# Estimates from a network trained on simulations for known or invented materials

compound, symmetry, functional, result
CaPdY, "Pmc2₁, No. 26", ML-r²SCAN, interband part of Im ε(ω) at a photon energy of 1 eV 31.5
Ga₂VS₄, "Cm, No. 8", ML-r2SCAN shifted to the HSE06 gap, birefringence at 589 nm 0.31